compound & space group & case & method & remark & result \\
\hline
SnTe2 (tin ditelluride) & P-3m1, trigonal & (01-12) surface & ML-r2SCAN+rVV10 & - & work function 5.13 eV \\
Nb5WOs2 & R-3m, rhombohedral & - & ML-r2SCAN meta-GGA & - & formation enthalpy -0.29 eV atom⁻¹ \\
(011) SrGa2Sn3 surface & Pmc21, orthorhombic & - & an ML model of the study of adsorption in HSE06 (starting from r2SCAN's structures) & - & ΔE_O* (HSE06) -0.33 eV \\
Ga0.5In0.5As/AlSb0.3125As0.6875 on a (110) GaAs0.625Sb0.375 substrate & - & - & ML-HSE06+SOC & this method failed a lab check & CBO (AlAs0.6875Sb0.3125 − In0.5Ga0.5As) 0.70 eV \\
Er3InS6 & Pnnm & Zn on In's site & ML-HSE06 hybrid DFT & further charges may be stable; 4f levels left out & (0/−) thermodynamic transition level above the valence band edge 0.20 eV \\
YNbO3 & Pnma, orthorhombic & V_Y migration, ion charge: 3, path: the easiest & ML-HSE06 on a learned potential's paths & - & migration barrier 2.46 eV \\
SrInF3 & R3m, rhombohedral & - & ML-r2SCAN meta-GGA & - & electron band mass 0.63 m_e \\
YNi2Al & P63/mmc & (11-20) surface & ML-r2SCAN+rVV10 & - & work function 3.95 eV \\
ZnFeCuIr9Pd & P4/mmm, tetragonal & - & ML-r2SCAN meta-GGA & - & shear modulus 134 GPa \\
Pm-3m Ba3SnO(111) on R-3c CaCO3(10-14) & - & - & ML-r2SCAN+rVV10 with HSE06 band edges & this method failed a lab check & electron injection barrier 2.01 eV \\
Cs2CdSnTe4 & I-4, tetragonal & - & ML-r2SCAN meta-GGA & - & estimated band gap 1.37 eV \\
ZnGa2Te4 (zinc gallium telluride) & Fd-3m, cubic & (111) surface, from the bulk band edges & ML-HSE06 hybrid DFT & - & ionisation energy 5.43 eV \\